| Compound | Method | Remark | Result |
|---|---|---|---|
| potassium iodide (100)/CZTS(001) junction, lattice match 2 | ML-r2SCAN+rVV10 with HSE06 band edges | - | ΔEv (KI relative to Cu₂ZnSnS₄) -1.5 eV |
| scandium fluoride (110)/silica(110) (I-42d) junction, lattice match 2 | ML-r2SCAN+rVV10 with HSE06 band edges | - | ΔEv (ScF₃ relative to SiO₂) -1.6 eV |
| beryllium telluride (110)/indium nitride (0001)A junction | ML-r2SCAN+rVV10 with HSE06 band edges | - | ΔEv (BeTe relative to InN) 0.7 eV |
| monoclinic alumina(100)/RbSmS₂(0001) junction | ML-r2SCAN+rVV10 with HSE06 band edges | 4f levels left out | ΔEv (Al₂O₃ relative to RbSmS₂) -5.2 eV |
| sodium oxide (110)/hafnium silicate (100) junction | ML-r2SCAN+rVV10 with HSE06 band edges | - | ΔEv (Na₂O relative to HfSiO₄) 0.9 eV |
| rubidium calcium fluoride (100)/magnesium titanate (0001) junction | ML-r2SCAN+rVV10 with HSE06 band edges | - | ΔEv (RbCaF₃ relative to MgTiO₃) -2.0 eV |
| rhombohedral lanthanum aluminate (10-14)/silicon triboride (110) junction | ML-r2SCAN+rVV10 with HSE06 band edges | - | ΔEv (LaAlO₃ relative to SiB₃) -3.3 eV |
| tetragonal zirconia(100)/KDyS₂(10-14) junction | ML-r2SCAN+rVV10 with HSE06 band edges | 4f levels left out | ΔEv (ZrO₂ relative to KDyS₂) -2.1 eV |
| cubic cadmium sulfide (110)/copper gallium diselenide (110) junction | ML-r2SCAN+rVV10 with HSE06 band edges | - | ΔEv (CdS relative to CuGaSe₂) -1.2 eV |
| Pnma Ca2GeO4(010) on P63/mmc MoSe2(0001) | ML-r2SCAN+rVV10 with HSE06 band edges | - | ΔEv (Ca₂GeO₄ relative to MoSe₂) -1.5 eV |
| magnesium metavanadate (10-1)/dicalcium stannide (001) junction | ML-r2SCAN+rVV10 with HSE06 band edges | - | ΔEv (MgV₂O₆ relative to Ca₂Sn) -3.8 eV |
| magnesium aluminate (100)/disilicon dinitride oxide (100) junction | ML-r2SCAN+rVV10 with HSE06 band edges | - | ΔEv (MgAl₂O₄ relative to Si₂N₂O) -1.0 eV |
| Fd-3m Si(110) on Pm-3m SrTiO3(110) | ML-r2SCAN+rVV10 with HSE06 band edges | - | ΔEv (Si relative to SrTiO₃) 3.0 eV |
| Ba₃P₄(110)/Ga₆Sb(0001) (R-3m) junction, lattice match 2 | ML-r2SCAN+rVV10 with HSE06 band edges | - | ΔEv (Ba₃P₄ relative to Ga₆Sb) -0.1 eV |
| XeF₃(10-1)/KErS₂(0001) junction | ML-r2SCAN+rVV10 with HSE06 band edges | 4f levels left out | ΔEv (XeF₃ relative to KErS₂) -2.7 eV |
| tetragonal zirconia(100)/digallium pentatelluride (101) junction | ML-r2SCAN+rVV10 with HSE06 band edges | - | ΔEv (ZrO₂ relative to Ga₂Te₅) -3.0 eV |
| tungsten disulfide (0001)/tantalum oxynitride (100) junction | ML-r2SCAN+rVV10 with HSE06 band edges | - | ΔEv (WS₂ relative to TaON) 2.2 eV |
| R-3m RbHoO2(0001) on P-4m2 AlInAs2(100) [zincblende (110)], fit 2 | ML-r2SCAN+rVV10 with HSE06 band edges | 4f levels left out | ΔEv (RbHoO₂ relative to AlInAs₂) 0.6 eV |
| Cs₂PtC₂(11-20)/boron phosphide (110) junction | ML-r2SCAN+rVV10 with HSE06 band edges | - | ΔEv (Cs₂PtC₂ relative to BP) 1.0 eV |
| I-42d AgInS2(101) on Fd-3m Y2Ti2O7(110) | ML-r2SCAN+rVV10 with HSE06 band edges | - | ΔEv (AgInS₂ relative to Y₂Ti₂O₇) 2.1 eV |
| titanium cobalt antimonide (110)/CaCd₂As₂(10-11) junction | ML-r2SCAN+rVV10 with HSE06 band edges | - | ΔEv (TiCoSb relative to CaCd₂As₂) -0.1 eV |
| CaSnF₆(01-12)/germanium(100) junction | ML-r2SCAN+rVV10 with HSE06 band edges | - | ΔEv (CaSnF₆ relative to Ge) -6.9 eV |
| P42/mnm MnF2(100) on F-43m CuCl(111)A | ML-r2SCAN+rVV10 with HSE06 band edges | - | ΔEv (MnF₂ relative to CuCl) -1.6 eV |
| silver(III) oxide (010)/strontium titanate (100) junction | ML-r2SCAN+rVV10 with HSE06 band edges | - | ΔEv (Ag₂O₃ relative to SrTiO₃) -0.2 eV |
| lanthanum copper oxysulfide (001)/cesium fluoride (100) junction | ML-r2SCAN+rVV10 with HSE06 band edges | - | ΔEv (LaCuOS relative to CsF) 4.0 eV |
| copper gallium diselenide (110)/calcium fluoride (110) junction | ML-r2SCAN+rVV10 with HSE06 band edges | - | ΔEv (CuGaSe₂ relative to CaF₂) 5.3 eV |
| gadolinium oxide (110)/sodium hydride (100) junction | ML-r2SCAN+rVV10 with HSE06 band edges | 4f levels left out | ΔEv (Gd₂O₃ relative to NaH) -0.9 eV |
| rhombohedral gallium oxide (01-12)/silver aluminum telluride (103) junction | ML-r2SCAN+rVV10 with HSE06 band edges | - | ΔEv (Ga₂O₃ relative to AgAlTe₂) -3.3 eV |
| chromium disilicide (10-10)/OsAl₂(001) junction | ML-r2SCAN+rVV10 with HSE06 band edges | - | ΔEv (CrSi₂ relative to OsAl₂) 0.4 eV |
| Fm-3m Rb2Te(111) on R-3m KSmS2(10-14) | ML-r2SCAN+rVV10 with HSE06 band edges | 4f levels left out | ΔEv (Rb₂Te relative to KSmS₂) 0.9 eV |
| lithium sulfide (111)/distrontium silicide (001) junction | ML-r2SCAN+rVV10 with HSE06 band edges | - | ΔEv (Li₂S relative to Sr₂Si) -3.1 eV |
| I-42d CuBS2(110) on P21 Te2O5(10-1), fit 2 | ML-r2SCAN+rVV10 with HSE06 band edges | - | ΔEv (CuBS₂ relative to Te₂O₅) 2.0 eV |